Estimates for ideal, clean interfaces

{"compound": "F-43m InAs(110) on R-3m CuCrO2(1-102)", "method": "ML-estimated r2SCAN+rVV10", "work of interfacial separation [J m-2]": 1.05}
{"compound": "Be(0001) on WB(112) (α-MoB structure)", "method": "ML-estimated r2SCAN+rVV10", "remark": "this method has passed no lab check, and failed one on pairs that react", "work of separation (WoS) [J m-2]": 3.51}